Surrogate-model predictions for known or invented materials (not calculations).

When a (010) slab of BiO₄P (Pmn2₁, orthorhombic) is calculated with ML-r2SCAN+U, the E_surf is 0.52 J/m2.